Machine-learning estimates, not calculations

Os(0001)/rutile-type TiO₂(110) stack by estimated r²SCAN+rVV10 (remark: this method failed a lab check: a work of adhesion's change between two substrates) => work of separation W_sep 1.37 J/m²
rock-salt HgPo(100)/cubic ZnSe₂(100) stack by estimated r²SCAN+rVV10 (remark: this method failed a lab check: work of separation) => work of separation W_sep 0.54 J/m²
orthorhombic SiS₂(010)/defect chalcopyrite ZnIn₂Te₄(100) stack by estimated r²SCAN+rVV10 => work of separation W_sep 0.13 J/m²
Pm-3m TiIr3(100) on Fm-3m Co2FeAl(110) by estimated r²SCAN+rVV10 => work of separation W_sep 5.13 J/m²
fcc Pb(100)/rhombohedral Al₂O₃(01-12) stack by estimated r²SCAN+rVV10 (remark: this method failed a lab check: work of separation) => work of separation W_sep 0.6 J/m²
monoclinic Pd₇Se₂(10-1)/tetragonal BaMoO₄(001) stack by estimated r²SCAN+rVV10 (remark: this method failed a lab check: work of separation) => work of separation W_sep 0.77 J/m²
tetragonal BaNb₄O₆(001)/B2 PrMg(100) stack by estimated r²SCAN+rVV10 => work of separation W_sep 2.4 J/m²
fcc Au(100)/hexagonal TaSi₂(0001) stack by estimated r²SCAN+rVV10 => work of separation W_sep 2.94 J/m²
cubic LaMg(110)/orthorhombic SrRuO₃(010) stack by estimated r²SCAN+rVV10 => work of separation W_sep 4.1 J/m²
tetragonal CuAl₂(110)/hexagonal Dy(0001) stack by estimated r²SCAN+rVV10 => work of separation W_sep 2.78 J/m²
rhombohedral RbTmO₂(0001)/α-BiTaO₄(010) stack by estimated r²SCAN+rVV10 => work of separation W_sep 0.73 J/m²
Cmcm ZrSi(010) on I4/mmm Sr3Ti2O7(001) by estimated r²SCAN+rVV10 (remark: this method failed a lab check: work of separation) => work of separation W_sep 1.29 J/m²
Ni(001)/LaB₆(111) stack by estimated r²SCAN+rVV10 (remark: this method has passed no lab check, and failed one on pairs that react) => work of separation W_sep 3.12 J/m²
tetragonal Hf₂Ge(112)/CsCl-type ThTe(111) stack by estimated r²SCAN+rVV10 => work of separation W_sep 3.02 J/m²
Im-3m K(100) on Aem2 Bi2TeO5(100) by estimated r²SCAN+rVV10 (remark: this method failed a lab check: work of separation) => work of separation W_sep 0.57 J/m²
monoclinic Al₂O₃(100)/tetragonal PbClF(001) stack by estimated r²SCAN+rVV10 => work of separation W_sep 0.34 J/m²
Pm-3m ZrRu(100) on Fm-3m NiSi2(110) by estimated r²SCAN+rVV10 => work of separation W_sep 4.26 J/m²
L12 CuAu₃(111)/tetragonal TiAl₃(112) stack by estimated r²SCAN+rVV10 => work of separation W_sep 3.11 J/m²
Pnma NdScO3(001) on Fd-3m MgAl2O4(110) by estimated r²SCAN+rVV10 => work of separation W_sep 2.8 J/m²
cubic TmMg(100)/orthorhombic Si₂N₂O(110) stack by estimated r²SCAN+rVV10 (remark: this method failed a lab check: work of separation) => work of separation W_sep 2.91 J/m²
tetragonal CoPt(101)/orthorhombic Na₂PtO₂(011) stack by estimated r²SCAN+rVV10 (remark: this method failed a lab check: work of separation) => work of separation W_sep 0.92 J/m²
rhombohedral MoB₂(10-14)/trigonal Sc₂C(0001) stack by estimated r²SCAN+rVV10 => work of separation W_sep 3.38 J/m²
hexagonal NbAu₂(11-20)/orthorhombic K₂PtS₂(001) stack by estimated r²SCAN+rVV10 (remark: this method failed a lab check: work of separation) => work of separation W_sep 0.6 J/m²
P4/mbm V3B2(110) on Fm-3m MgSe(100) by estimated r²SCAN+rVV10 (remark: this method failed a lab check: work of separation) => work of separation W_sep 1.88 J/m²
cubic LaPd₃(100)/L12 Ni₃Si(110) stack by estimated r²SCAN+rVV10 => work of separation W_sep 3.58 J/m²
orthorhombic NbB(001)/body-centered tetragonal In(001) stack by estimated r²SCAN+rVV10 => work of separation W_sep 2.38 J/m²
P-31m BaSb2O6(11-20) on Fdd2 PtF4(010) by estimated r²SCAN+rVV10 => work of separation W_sep 1.27 J/m²
trigonal Sb₂Te(0001)/pyrochlore Bi₂Ru₂O₇(111) stack by estimated r²SCAN+rVV10 => work of separation W_sep 0.61 J/m²
tetragonal Sm₂O₂Te(101)/trigonal La₂O₃(0001) stack by estimated r²SCAN+rVV10 => work of separation W_sep 1.03 J/m²
orthorhombic CoGe₂(110)/fcc Ag(100) stack by estimated r²SCAN+rVV10 => work of separation W_sep 2.13 J/m²
trigonal Ti₃O(10-10)/hexagonal GaN(10-10) stack by estimated r²SCAN+rVV10 (remark: this method failed a lab check: work of separation) => work of separation W_sep 3.19 J/m²
orthorhombic CaTi₂O₄(010)/fcc Pb(110) stack by estimated r²SCAN+rVV10 => work of separation W_sep 1.23 J/m²